Estimated by a model fitted to DFT

We ran ML-r2SCAN+rVV10 on the P6$_3$/mcm Zr$_5$Ge$_3$ (0001)/P6$_4$22 tantalum disilicide (0001) interface and found that its W$_{sep}$ is 3.59 J/m^2.
We ran ML-r2SCAN+rVV10 on Fm-3m Pt(110) on P213 RuSi(110) (remark: this method failed a lab check: work of separation) and found that its W$_{sep}$ is 4.64 J/m^2.
When the P6$_3$/mmc Pm (0001)/P6$_3$/mmc molybdenum diselenide (0001) interface is calculated with ML-r2SCAN+rVV10 (remark: this method failed a lab check: work of separation), the W$_{sep}$ is 1.39 J/m^2.
When the I4/mcm copper dialuminide (110)/P$\bar{6}$m2 tungsten mononitride (0001) interface is calculated with ML-r2SCAN+rVV10, the W$_{sep}$ is 5.05 J/m^2.
When P6/mmm YSi2(10-10) on Pm-3m Pd3Sn(100) is calculated with ML-r2SCAN+rVV10, the W$_{sep}$ is 4.69 J/m^2.
We ran ML-r2SCAN+rVV10 on the F$\bar{4}$3m DyNiSb (110)/I$\bar{4}$2d copper gallium diselenide (110) interface and found that its W$_{sep}$ is 1.27 J/m^2.
We ran ML-r2SCAN+rVV10 on the Imm2 copper germanium telluride (010)/P6$_3$/mmc Ti$_2$AlN (0001) interface and found that its W$_{sep}$ is 2.77 J/m^2.
We ran ML-r2SCAN+rVV10 on Os(0001) on Pd2Si(10−11) (Fe2P structure) (remark: this method has passed no lab check, and failed one on pairs that react) and found that its W$_{sep}$ is 3.6 J/m^2.
We ran ML-r2SCAN+rVV10 on the Im$\bar{3}$m potassium (100)/Pnma zirconium monogermanide (010) interface and found that its W$_{sep}$ is 0.88 J/m^2.
We ran ML-r2SCAN+rVV10 on the Fm$\bar{3}$m indium monotelluride (111)/C2/m Gd$_3$BiO$_3$ (001) interface (remark: this method failed a lab check: work of separation) and found that its W$_{sep}$ is 0.73 J/m^2.
We ran ML-r2SCAN+rVV10 on the P4$_2$/nmc hafnium oxide (100)/Fd$\bar{3}$m gadolinium stannate (110) interface and found that its W$_{sep}$ is 1.96 J/m^2.
We ran ML-r2SCAN+rVV10 on the I4$_1$/amd molybdenum monoboride (001)/Fm$\bar{3}$m argon (111) interface (remark: this method failed a lab check: work of separation) and found that its W$_{sep}$ is 0.26 J/m^2.
We ran ML-r2SCAN+rVV10 on the P6/mmm ytterbium disilicide (10$\bar{1}$1)/P6/mmm niobium diboride (0001) interface and found that its W$_{sep}$ is 3.74 J/m^2.
When the Cmcm zirconium disilicide (010)/Cmc2$_1$ barium zinc fluoride (110) interface is calculated with ML-r2SCAN+rVV10 (remark: this method failed a lab check: work of separation), the W$_{sep}$ is 1.7 J/m^2.
When the I$\bar{4}$2d zinc tin arsenide (100)/Pm$\bar{3}$m barium stannate (100) interface is calculated with ML-r2SCAN+rVV10, the W$_{sep}$ is 1.27 J/m^2.
We ran ML-r2SCAN+rVV10 on the P4/mmm CoPt (101)/Pmn2$_1$ Te$_2$SO$_7$ (110) interface (remark: this method failed a lab check: work of separation) and found that its W$_{sep}$ is 1.01 J/m^2.
When the P6$_3$/mmc magnesium (0001)/Cmcm niobium monoboride (010) interface is calculated with ML-r2SCAN+rVV10, the W$_{sep}$ is 2.75 J/m^2.
We ran ML-r2SCAN+rVV10 on Ni(001) on ZrO2-ended BaZrO3(001) (cubic perovskite structure) (remark: this method failed a lab check: a work of adhesion's change between two substrates) and found that its W$_{sep}$ is 1.65 J/m^2.
When the Fd$\bar{3}$m LuIr$_2$ (111)/C2/m manganese phosphorus trisulfide (001) interface is calculated with ML-r2SCAN+rVV10 (remark: this method failed a lab check: work of separation), the W$_{sep}$ is 1.86 J/m^2.
We ran ML-r2SCAN+rVV10 on Pb(111) on CaSnO3(001) (orthorhombic perovskite structure) (remark: this method failed a lab check: a work of adhesion's change between two substrates) and found that its W$_{sep}$ is 0.82 J/m^2.
When the P6$_3$/mmc magnesium (10$\bar{1}$0)/Fm$\bar{3}$m zirconium dodecaboride (110) interface is calculated with ML-r2SCAN+rVV10, the W$_{sep}$ is 2.55 J/m^2.
When the R32 nickel subsulfide (10$\bar{1}$1)/Fm$\bar{3}$m sodium bromide (100) interface is calculated with ML-r2SCAN+rVV10 (remark: this method failed a lab check: work of separation), the W$_{sep}$ is 0.67 J/m^2.
When the Pm$\bar{3}$m TmIn$_3$ (110)/F$\bar{4}$3m DyNiSb (110) interface is calculated with ML-r2SCAN+rVV10 (remark: this method failed a lab check: work of separation), the W$_{sep}$ is 2.15 J/m^2.
When the Pnma Sr$_3$SiO (100)/Pbam red lead (100) interface is calculated with ML-r2SCAN+rVV10, the W$_{sep}$ is 1.64 J/m^2.
When the Pm$\bar{3}$m TiRe (100)/P6$_3$/m praseodymium bromide (11$\bar{2}$0) interface is calculated with ML-r2SCAN+rVV10 (remark: this method failed a lab check: work of separation), the W$_{sep}$ is 0.93 J/m^2.
When Pd(001) on Si2N2O(110) (sinoite structure) is calculated with ML-r2SCAN+rVV10 (remark: this method failed its lab check), the W$_{sep}$ is 1.99 J/m^2.
We ran ML-r2SCAN+rVV10 on the R3c BiAlO$_3$ (11$\bar{2}$0)/Fm$\bar{3}$m strontium oxide (100) interface and found that its W$_{sep}$ is 1.23 J/m^2.
We ran ML-r2SCAN+rVV10 on the P4$_2$/mnm dititanium nitride (110)/P4$_2$/nmc Nb$_4$O$_5$ (201) interface and found that its W$_{sep}$ is 3.12 J/m^2.
We ran ML-r2SCAN+rVV10 on Fm-3m ScS(100) on P4/nmm NdOCl(001) (remark: this method failed a lab check: work of separation) and found that its W$_{sep}$ is 0.41 J/m^2.
We ran ML-r2SCAN+rVV10 on the P$\bar{6}$m2 molybdenum phosphide (10$\bar{1}$0)/P6$_3$/mmc boron nitride (0001) interface (remark: this method failed a lab check: work of separation) and found that its W$_{sep}$ is 0.43 J/m^2.
We ran ML-r2SCAN+rVV10 on the I4/mcm pentatungsten trisilicide (110)/Fm$\bar{3}$m silver (100) interface and found that its W$_{sep}$ is 2.66 J/m^2.
When Pnma Nb2C(100) on Cmcm VB(111) is calculated with ML-r2SCAN+rVV10, the W$_{sep}$ is 3.58 J/m^2.